Properties predicted by machine learning for possibly hypothetical materials (not first-principles results):

According to ML-r2SCAN+U, FeCrTa2O8 [Cmmm] has an effective mass of electrons of 4 m_e.

According to ML-HSE, the Mg7Si8As7P8 (001) surface [C2/c] (from the bulk band edges) has a VBM depth below vacuum of 5.1 eV.